Estimates, from a fitted model

For each compound: ML-estimated transverse sound velocity [km s⁻¹]; ML-estimated energy of formation [eV/atom]; ML-estimated bulk modulus [GPa]; ML-estimated θ_D [kelvin]; ML-estimated highest zone-center phonon frequency [cm⁻¹]
K2ZnNi3I6Br4: 1.3, -0.83, 16, 128, 273
Ba2VGaN4: 2.8, -1.04, 100, 348, 856
Ba2CdSb2: 1.8, -0.95, 34, 181, 148
EuB5IO11: 3.0, -2.51, 62, 404, 1488
CdSi2: 2.7, 0.10, 69, 344, 390
EuFe2As1.93P0.07: 2.2, -0.68, 45, 242, 284
TiZrSb: 2.7, -0.77, 110, 283, 285
Li0.6Na2.4P (P6_3/mmc, #194): 3.2, -0.56, 28, 389, 361